Approximate values from a learned model for real and hypothetical materials (not calculations)

Calculations on R-3c AlF3(01-12) on P63/mmc CaIn2P2(0001) with ML-r²SCAN+rVV10 with HSE06 band edges yield a valence band offset (AlF3 relative to CaIn2P2) of -7.25 eV.

With ML-r²SCAN+rVV10, we obtain for a TiAl3(112)/Ir(100) junction (remark: this method failed a lab check) an interface separation energy of 6.17 J m-2.

With ML-r²SCANh, we obtain for Li9MnVPb2O12 in Cmcm an estimated band gap Eg of 2.32 eV.

With ML-r²SCAN with HSE06's shift, we obtain for non-crystalline 27.4Al2O3·49.7SiO2·12.7GeO2·10.2TiO2 (remark: a learned potential made the glass; this method failed a lab check) an estimated Tauc optical gap of 4.62 eV.

With ML-r²SCAN+U, we obtain for TaVBi4O12 in P2_1/c a hole effective mass of 4.3 m₀.

With ML-r2SCAN, we obtain for CaTm6ZnSi8O27(11-20) in R3c (from the bulk band edges) (remark: 4f levels left out) a VBM depth below vacuum of 7.27 eV.

With ML-r²SCAN+rVV10, we obtain for Fm-3m PbTe(100) on P4/nmm LaCuOSe(102) (remark: this method failed a lab check) an interface separation energy of 0.62 J m-2.

With ML-PBEsol, we obtain for Zr2PdPt(100) in Amm2 an E_vac − EF of 4.04 eV.

With ML-r²SCAN with HSE06 band edges, we obtain for c-BN(001) covered by Zr6FeAl2 (remark: this method failed a lab check) an n-type Schottky barrier height of 3.21 eV.

With an ML model of a dielectric-dependent hybrid + spin-orbit coupling, we obtain for the Ca0.5Pb0.5Zr0.5Hf0.5O3–CaSnO3 heterointerface, coherently strained to (001)-oriented BiAl0.25Sc0.75O3 (remark: this method failed a lab check) a conduction band offset (CaSnO3 relative to Ca0.5Pb0.5Zr0.5Hf0.5O3) of -1.32 eV.

With ML-PBEsol, we obtain for the (010) surface of Mn2AgMo3AuO8 in Cm an E_vac − EF of 4.32 eV.

Calculations on Nb(110) in contact with SnO2-terminated BaSnO3(001) with ML-r²SCAN+rVV10 with HSE06 band edges yield an n-type Schottky barrier height of -0.67 eV.